# ML estimates for real and hypothetical materials (not calculations)

Calculations on triclinic BiAgSSe (space group P1̄) with ML-r2SCAN+rVV10 yield an enthalpy of formation of -0.30 eV atom⁻¹.

Calculations on trigonal Hf₄Y₂Ca₂N₇ (space group P3m1) with ML-DFT (r2SCAN) (remark: without LO-TO splitting) yield a highest Γ-point phonon frequency of 604 cm-1.